Machine-learned estimates follow: all values approximate what the named method would give, and none is a calculation or measurement. Some random noise has been added.

In this work, the interfacial segregation energy for one S atom in an interstitial position at the plane of contact between a-Lu2O3 and Ge(001) (remark: an idealized interface; a learned potential made the glass) at the ML-estimated r²SCAN level is -1.9 eV.
The best-site segregation energy (interface minus semiconductor interior) for Al at an interstitial site at the interface between Gd (hcp) and SiGe(001) (remark: an idealized interface), according to ML-estimated r²SCAN, is -2.8 eV.
As for Sn substituting for Ge at the interface of Ge(001) with an overlayer of Yb3Si5 (remark: an idealized interface), the segregation energy (minimum dopant energy over interface sites minus its energy within the semiconductor) with ML-estimated r²SCAN comes out at -0.6 eV.
The ML-estimated r²SCAN prediction for the dopant segregation energy of substitutional Sb located at the Ge(110)/LaSi boundary (remark: an idealized interface) is about -1.5 eV.
As for a single Mo interstitial where BaGe meets Si(001) (remark: an idealized interface), the interfacial segregation energy with ML-estimated r²SCAN comes out at -0.7 eV.
In ML-estimated r²SCAN, the dopant segregation energy (best interface site relative to the semiconductor interior, negative if the interface is preferred) associated with an extra Ta atom between lattice sites at the boundary between Si(111) and a film of LaH2 (remark: an idealized interface) is about -0.3 eV.
Note that the ML-estimated r²SCAN segregation energy (minimum dopant energy over interface sites minus its energy within the semiconductor) for a single Ga atom replacing Si at the buried interface of Nb3Ge (A15)-covered Si(111) (remark: an idealized interface) is -0.9 eV.
According to ML-estimated r²SCAN, the segregation energy (negative when the best interface site is more stable than a site inside the semiconductor) for Ga substituting for Si at an interface site in the Nb/Si(110) stack (remark: an idealized interface) equals -1.3 eV.
Q: What is the ML-estimated r²SCAN best-site segregation energy (interface minus semiconductor interior) for interstitial Pd at the interface of SiGe(110) with an overlayer of RhGe (remark: an idealized interface)? A: -1.6 eV.
The ML-estimated r²SCAN number for the dopant segregation energy (positive if the dopant prefers the semiconductor interior to every interface site) of the Cr_i defect where a-Zr0.6Tm0.4O1.54N0.17 meets Si(001) (remark: an idealized interface; a learned potential made the glass) is -4.33 eV.
